Estimates for ideal, clean interfaces

| formula | functional | remark | W$_{sep}$ [J m⁻²] |
|---|---|---|---|
| film of cubic Cu$_{3}$Au(111) on orthorhombic LaGaO$_{3}$(110) | ML-estimated r²SCAN+rVV10 | this method failed a lab check: work of separation | 0.94 |